# Learned estimates of DFT results for real and hypothetical materials

tetragonal BaNb4O6(001) on an orthorhombic dicalcium silicide (001) substrate by ML-r2SCAN+rVV10 (remark: this method failed a lab check) -> ideal work of separation 1.39 J m⁻²
amorphous 38.9La2O3–54.2ZrO2–6.9PbO (mol%) by ML-r2SCAN with HSE06's shift (remark: a learned potential made the glass; this method failed a lab check) -> estimated optical gap E_opt from Tauc extrapolation 4.49 eV
crystalline aluminum nitride/amorphous hafnium oxide interface by ML-r2SCAN (remark: a learned potential made the glass; this method failed a lab check) -> effective work function of the metal on the dielectric 3.74 eV
zirconium(10-10) contact to 1L-PtSe2 by ML-r2SCAN+rVV10 with HSE06 band edges (remark: this method failed a lab check) -> n-SBH 1.66 eV
LaEuMg4 intermetallic [#216] by ML-r2SCAN+rVV10 -> plasma frequency 2.45 eV
Li2PdSiO4 [#31] by ML-r2SCAN+U and HSE06 -> total (electronic + ionic) dielectric constant 6.7
Lu2Bi4O9 (lutetium bismuth oxide) [#146] by ML-HSE06 -> enthalpy of formation -1.90 eV/atom
Li28Ti17N32 (lithium titanium nitride) [#8], neutral N vacancy defect (Vac_N), N-rich by ML-r2SCAN -> energy of formation 2.84 eV
Zr2Ni4AlSb (zirconium nickel aluminum antimonide) [#166] by ML-r2SCAN -> plasma frequency 2.92 eV
monoclinic zinc pyrovanadate (021) covered by tetragonal tantalum dioxide (100) by ML-r2SCAN+rVV10 with HSE06 band edges (remark: this method failed a lab check) -> n-SBH 0.27 eV
Al0.4375Ga0.5625Sb/Hg0.0625Cd0.9375S0.3125Se0.6875 on Ge(110) by ML-HSE06 with spin–orbit coupling (remark: this method failed a lab check) -> VBO (Al0.4375Ga0.5625Sb − Hg0.0625Cd0.9375S0.3125Se0.6875) 1.64 eV
ZnSbP [#92] by ML-r2SCAN+rVV10 -> enthalpy of formation -0.12 eV/atom